Machine-learning estimates, not calculations

## 4H-SiC, mobile interstitial Cu with charge 0
estimated HSE06 results
energy barrier for diffusion (excluding formation): 1.22 eV

## GeO2, +2 state of interstitial Mo, rutile
ML-r2SCAN results
migration barrier: 1.47 eV

## In0.5Ga0.5As, with In and Ga in alternate (001) planes (the real alloy is mostly random), Lu(i) in the +1 charge state
ML-predicted HSE06 results
migration barrier: 1.17 eV

## CdTe, interstitial N atoms with charge -3, zinc-blende
ML-predicted r2SCAN results
hopping barrier for long-range diffusion: 1.31 eV

## Si (Fd-3m), interstitial Cl diffusion, diamond-cubic, charge -1
ML-HSE06 results
long-range migration barrier: 1.2 eV

## Sc2O3 (Ia-3), S migration by the interstitial mechanism, bixbyite, charge 0
surrogate HSE06 results
migration enthalpy: 1.48 eV

## zinc-blende ZnS, 0 state of interstitial Ge
estimated r2SCAN results
migration energy: 0.78 eV

## In2O3 (Ia-3), interstitial Ru diffusion, bixbyite, charge +3
ML-predicted r2SCAN results
energy barrier for diffusion (excluding formation): 1.73 eV

## ZrO2, substitutional C on the O sublattice diffusing with a O vacancy [0], tetragonal
ML-predicted r2SCAN results
energy barrier for diffusion (excluding formation): 1.81 eV

## TaC (Fm-3m), Cr_Ta-V_Ta pair, rock-salt
estimated r2SCAN results
rate-limiting migration barrier: 4.81 eV

## YF3 (Pnma), interstitial As diffusion, orthorhombic, charge +5
ML-r2SCAN results
hopping barrier for long-range diffusion: 2.36 eV

## Y2O3 (Ia-3), interstitial P diffusion, bixbyite, charge +1
estimated r2SCAN results
diffusion barrier: 1.46 eV

## cuprite cuprous oxide (Pn3̄m), interstitial vanadium diffusion, net charge +5
ML-predicted HSE results
migration barrier: 1.01 eV

## BN (F-43m), I hopping via vacancies, zinc-blende, on N's site, paired with a vacancy of N, charge +1
ML-estimated r2SCAN results
migration enthalpy: 7.58 eV

## ZnSe (F-43m), Fe migration by the vacancy mechanism, zinc-blende, on Zn's site, paired with a vacancy of Zn, charge -2
estimated HSE06 results
activation energy for migration: 1.37 eV

## HfSiO4 (I41/amd), Mo in interstitial configuration with charge +4, zircon-type
surrogate r2SCAN results
migration enthalpy: 1.17 eV

## diamond, interstitial Cl atoms in charge state 0
ML-r2SCAN results
migration energy: 1.99 eV

## Ge (Fd-3m), -1 state of substitutional Cr on the Ge sublattice diffusing with a Ge vacancy, diamond-cubic
surrogate HSE06 results
energy barrier for diffusion (excluding formation): 1.08 eV

## HfO2 (P21/c), Y_Hf bound to a nearest-neighbour Hf vacancy carrying total charge -5, monoclinic
ML-predicted r2SCAN results
migration energy: 2.66 eV

## zircon, ZrSiO4, As interstitial in charge state -1
surrogate HSE06 results
migration barrier: 0.73 eV

## wurtzite ZnO, Mo_i(+2)
ML-estimated r2SCAN results
kinetic barrier to long-range diffusion: 0.91 eV

## BeO, interstitial Ga atom with charge +3, wurtzite
ML-predicted r2SCAN results
diffusion barrier: 1.46 eV

## Al2O3 (R-3c), Cr migration by the interstitial mechanism, corundum, charge 0
ML-estimated r2SCAN results
migration energy: 2.95 eV

## zinc-blende BAs, -2 state of Ge on interstitial sites
estimated r2SCAN results
long-range migration barrier: 1.65 eV

## GaP (F-43m), -2 state of Ga-site W with an adjacent Ga vacancy, zinc-blende
ML-estimated HSE06 results
migration energy: 2.57 eV

## AlN, +1 state of Ta on interstitial sites, wurtzite
ML-r2SCAN results
migration barrier: 1.84 eV

## SnO2, Ge_i in charge state +4, rutile
surrogate HSE06 results
migration barrier: 0.52 eV

## TiO2, Ni interstitial [0], rutile
estimated r2SCAN results
migration enthalpy: 0.58 eV

## LiTaO3 (R3c), migration of interstitial iron, rhombohedral, charge 0
ML-estimated r2SCAN results
rate-limiting migration barrier: 0.79 eV

## Ga2O3 (C2/m), migration of interstitial nitrogen, β-phase, charge -3
ML-estimated r2SCAN results
long-range migration barrier: 1.52 eV

## AlAs (F-43m), Al-site W with an adjacent Al vacancy [0], zinc-blende
ML-predicted r2SCAN results
kinetic barrier to long-range diffusion: 2.18 eV

## Y3Al5O12, mobile interstitial Ge in charge state 0, garnet
ML-estimated HSE06 results
diffusion barrier: 0.61 eV